Properties predicted by machine learning (not calculations)

Task: estimate the ML-r²SCAN+D3 result for glassy Se54As26Sb10Ge10 (remark: a learned potential made the glass).
Answer: energy of formation (E_form) -0.09 eV/atom

Task: estimate the ML-r²SCAN+rVV10 result for triclinic Ca10MgCdSe12 [P-1, no. 2].
Answer: bulk modulus B 56 GPa

Q: What does ML-r2SCAN meta-GGA give for Ca5Au2 deposited on 6H-SiC(000-1)?
A: The interface energy is 1.40 J/m².

Task: estimate the ML-r²SCAN+rVV10 result for orthorhombic Mg3MoO6 [Cmme, no. 67].
Answer: electron effective mass 1.88 m_e

Task: estimate the ML-RPBE result for the (001) facet of monoclinic La3ZnPt [C2/m, no. 12].
Answer: RPBE ΔE_ads(*H) -0.64 eV

Q: What does ML-HSE06 hybrid DFT give for C16H12MnN8 [C2/c]?
A: The predicted electronic band gap is 3.56 eV.

Task: estimate the ML-r²SCAN+rVV10 with HSE06 band edges result for Na(110) on ThO2(110) (fluorite structure).
Answer: n-type Schottky barrier 1.81 eV

Task: estimate the ML-r2SCAN meta-GGA result for C/Re site exchange in trigonal MoRe2C [P3m1, no. 156] (charge: 0).
Answer: ΔE for site exchange of a nearby atom pair 7.73 eV

Q: What does ML-r2SCAN meta-GGA give for a single copper impurity atom in cubic Fe [Im-3m, no. 229]?
A: The solution energy referenced to the solute's elemental chemical potential is 0.71 eV.

Task: estimate the ML-r²SCAN+rVV10 result for the (001) surface of KCu3Ag2O6 [P1].
Answer: VBM depth below vacuum 3.37 eV

Q: What does ML-r2SCAN meta-GGA give for monoclinic AgAl4S3 [P2/c, no. 13]?
A: The bulk resistivity at room temperature is 63 μΩ cm.

Q: What does ML-r²SCAN+rVV10 give for MgGeNpTe3 [Cmcm]?
A: The electron effective mass is 1.58 m_e.